Values estimated by a neural network for materials that may not exist.

Fm-3m Fe3Si(100) on Cmcm InI(001)
functional: ML-r2SCAN+rVV10 with HSE06 band edges
remark: this method failed a lab check
Schottky barrier height for holes: 0.74 eV

P-3m1 Sc2C(01-11) on Pbcn CaNb2O6(100)
functional: ML-r2SCAN+rVV10 with HSE06 band edges
remark: this method failed a lab check
Schottky barrier height for holes: 4.57 eV

hexagonal PtSb(10-10)/rhombohedral Bi2GeTe4(0001)
functional: ML-r2SCAN+rVV10 with HSE06 band edges
remark: this method failed a lab check
Schottky barrier height for holes: 0.58 eV

cubic TmMg(100)/cubic CaF2(110)
functional: ML-r2SCAN+rVV10 with HSE06 band edges
remark: this method failed a lab check; 4f levels left out
Schottky barrier height for holes: 7.95 eV

hexagonal LiPd(0001)/monoclinic Bi2Se3O10(11-1)
functional: ML-r2SCAN+rVV10 with HSE06 band edges
remark: this method failed a lab check
Schottky barrier height for holes: 3.89 eV

hexagonal YGa2(10-11)/tetragonal CuGaTe2(110)
functional: ML-r2SCAN+rVV10 with HSE06 band edges
remark: this method failed a lab check
Schottky barrier height for holes: 0.55 eV

TaN(11-20) (P-62m)/rock-salt LiF(100)
functional: ML-r2SCAN+rVV10 with HSE06 band edges
remark: this method failed a lab check
Schottky barrier height for holes: 4.50 eV

P63/mmc C(0001) on R-3c MgCO3(10-14)
functional: ML-r2SCAN+rVV10 with HSE06 band edges
remark: this method failed a lab check
Schottky barrier height for holes: 4.17 eV

C2/m Sr2Ru3O10(100) on F-43m GaN(110)
functional: ML-r2SCAN+rVV10 with HSE06 band edges
remark: this method failed a lab check
Schottky barrier height for holes: 1.15 eV

L12 ThRh3(100)/InSe(0001) (P-6m2)
functional: ML-r2SCAN+rVV10 with HSE06 band edges
remark: this method failed a lab check
Schottky barrier height for holes: 0.58 eV

cubic LaS(100)/tetragonal HgCdTe2(100) [zincblende (110)]
functional: ML-r2SCAN+rVV10 with HSE06 band edges
remark: this method failed a lab check
Schottky barrier height for holes: 0.74 eV

hexagonal NbN(10-10)/α-GaGeTe(0001)
functional: ML-r2SCAN+rVV10 with HSE06 band edges
remark: this method failed a lab check
Schottky barrier height for holes: -0.36 eV

Fm-3m TiN(100) on P63mc InN(0001)B, fit 4
functional: ML-r2SCAN+rVV10 with HSE06 band edges
remark: this method failed a lab check
Schottky barrier height for holes: 1.49 eV

pyrite-type PdAs2(100)/cubic GaAs(100)
functional: ML-r2SCAN+rVV10 with HSE06 band edges
remark: this method failed a lab check
Schottky barrier height for holes: 0.33 eV

P-3m1 TiSe2(0001) on P63/mmc Zr2N2S(0001)
functional: ML-r2SCAN+rVV10 with HSE06 band edges
remark: this method failed a lab check
Schottky barrier height for holes: 0.45 eV

orthorhombic Pd2B(101)/tetragonal BaO2(001)
functional: ML-r2SCAN+rVV10 with HSE06 band edges
remark: this method failed a lab check
Schottky barrier height for holes: 1.21 eV

P63/mmc NiAs(10-10) on C2/m SrBi2O4(100)
functional: ML-r2SCAN+rVV10 with HSE06 band edges
remark: this method failed a lab check
Schottky barrier height for holes: 1.54 eV

NaTl-type LiGa(111)/cubic SrTe(100)
functional: ML-r2SCAN+rVV10 with HSE06 band edges
remark: this method failed a lab check
Schottky barrier height for holes: 1.62 eV

hexagonal Cr2AlC(0001)/monoclinic NdNbO4(22-1), fit 3
functional: ML-r2SCAN+rVV10 with HSE06 band edges
remark: this method failed a lab check; 4f levels left out
Schottky barrier height for holes: 4.10 eV

face-centered cubic Ag(111)/tetragonal Ba2SnO4(001)
functional: ML-r2SCAN+rVV10 with HSE06 band edges
remark: this method failed a lab check
Schottky barrier height for holes: 2.44 eV

L21 Co2MnSn(110)/rhombohedral CuInO2(01-12)
functional: ML-r2SCAN+rVV10 with HSE06 band edges
remark: this method failed a lab check
Schottky barrier height for holes: 1.37 eV

rutile IrO2(110)/cubic GeTe(100)
functional: ML-r2SCAN+rVV10 with HSE06 band edges
remark: this method failed a lab check
Schottky barrier height for holes: -0.17 eV

hexagonal Pd2Si(10-10)/monoclinic LuTaO4(11-1)
functional: ML-r2SCAN+rVV10 with HSE06 band edges
remark: this method failed a lab check
Schottky barrier height for holes: 4.21 eV

Pm-3m YPd3(110) on Cc Cu2GeS3(010)
functional: ML-r2SCAN+rVV10 with HSE06 band edges
remark: this method failed a lab check
Schottky barrier height for holes: 0.70 eV

cubic TiRu(110)/cubic CdSe(110)
functional: ML-r2SCAN+rVV10 with HSE06 band edges
remark: this method failed a lab check
Schottky barrier height for holes: 1.88 eV

Fm-3m Pd(100) on Amm2 BaTiO3(010)
functional: ML-r2SCAN+rVV10 with HSE06 band edges
remark: this method failed a lab check
Schottky barrier height for holes: 2.92 eV

monoclinic Ir4Si5(001)/cubic ZnSe(110)
functional: ML-r2SCAN+rVV10 with HSE06 band edges
remark: this method failed a lab check
Schottky barrier height for holes: 1.38 eV

AuCu3-type TmIn3(100)/wurtzite-stannite Cu2ZnSiS4(010)
functional: ML-r2SCAN+rVV10 with HSE06 band edges
remark: this method failed a lab check; 4f levels left out
Schottky barrier height for holes: 1.66 eV

fcc Ac(100)/orthorhombic CaZrO3(100)
functional: ML-r2SCAN+rVV10 with HSE06 band edges
remark: this method failed a lab check
Schottky barrier height for holes: 5.04 eV

tetragonal TaO2(100)/cubic SrS(100), fit 2
functional: ML-r2SCAN+rVV10 with HSE06 band edges
remark: this method failed a lab check
Schottky barrier height for holes: 2.14 eV

cubic TiIr3(100)/cubic MgTe2(100)
functional: ML-r2SCAN+rVV10 with HSE06 band edges
remark: this method failed a lab check
Schottky barrier height for holes: 0.58 eV

orthorhombic Ag3Sn(100)/cubic LaP(100), fit 2
functional: ML-r2SCAN+rVV10 with HSE06 band edges
remark: this method failed a lab check
Schottky barrier height for holes: 0.50 eV